ML-r²SCAN predicts that Fe4Bi2Mo3W6O36 [C2/c] (at 300 K) has an off-diagonal contribution to lattice thermal conductivity in percent of 48.
ML-r²SCAN predicts that Cu4GeAu4S6 [P2221] has an αel of 51 Å³ per formula unit.
ML-r²SCAN gives RuY2Ga [P4/mmm] a solar-weighted absorptance of an optically thick sample of 44 %.
ML-r2SCAN+rVV10 predicts that W2OSeS2 [P3m1] has a cV(298 K) of 0.24 J/(g K).
ML-r²SCAN predicts that RhPt2Fe2La [I4/mmm] has a Fermi-level spin polarization magnitude of 27 %.
ML-r²SCAN predicts that GaRhRuTi [F-43m] has an electronic density of states at the Fermi level N(EF) of 0.050 per eV per atom.
ML-r²SCAN predicts that CaTe2PdW2 [Cmmm] has a lattice vibrational free energy at 298 K of -40 meV atom⁻¹.
ML-r2SCAN+rVV10 and r2SCAN gives GaCl3 (gallium trichloride) [C2/m] an electron Fröhlich parameter αe of 2.5.